tetragonal B4Ga6Rh5Sn9 (space group No. 115), (001) surface plane by ML-r²SCAN => specific surface energy 0.69 J m-2
tetragonal F3Ni3Ti9Zn (space group No. 139), (301) surface plane by ML-r²SCAN => specific surface energy 1.73 J m-2
monoclinic As4Au2Sr3 (space group No. 12), (11-1) surface plane by ML-r²SCAN => specific surface energy 0.57 J m-2
Y2Fe9Co8 (space group R-3m), (10-11) surface by ML-r²SCAN => specific surface energy 2.13 J m-2